1. Pm-3n Nb3Te(111) on Fm-3m ZrN(100): ML-r2SCAN+rVV10 (remark: this method failed a lab check) work of interfacial separation 2.77 J m-2
2. rhombohedral B(01-12) on a cubic LaSn$_3$(110) substrate, coincidence cell 3: ML-r2SCAN+rVV10 (remark: this method failed a lab check) work of interfacial separation 2.29 J m-2